Predictions of a model fitted to DFT for known or invented materials.

Calculations on Cl on O's site in Al6O8(O2) [C2/m] (in the growth that favours it most) with ML-r²SCAN with HSE06 band edges (remark: further charges may be stable) yield an E_form (EF at midgap) of 2.53 eV.